Surrogate-model predictions

Fm-3m NaF(100) on I-42m Cu2HgSiTe4(001) / estimated r²SCAN+rVV10 / ideal work of separation (W$_{sep}$) 0.3 J m⁻²
delafossite-structured PtCoO$_{2}$ (11−20)–Co (0001) interface / estimated r²SCAN+rVV10 (remark: this method has passed no lab check, and failed one on pairs that react) / separation work 3.13 J m⁻²